Q: What does ML-r2SCAN+rVV10 give for Hf$_{0.62}$Ge$_{0.38}$O$_2$ glass (remark: a learned potential made the glass)?
A: The density is 7.39 g/cm³.

Task: estimate the ML-r2SCAN+rVV10 result for B$_{0.72}$Hf$_{0.17}$La$_{0.11}$O$_{1.585}$ glass (remark: a learned potential made the glass).
Answer: density 4.14 g/cm³

Q: What does ML-r2SCAN+rVV10 give for Si$_{0.55}$Zr$_{0.45}$O$_2$ glass (remark: a learned potential made the glass)?
A: The density is 3.58 g/cm³.

Q: What does ML-r2SCAN+rVV10 give for Ga$_{0.25}$Al$_{0.04}$Te$_{0.71}$ glass (remark: a learned potential made the glass)?
A: The density is 5.34 g/cm³.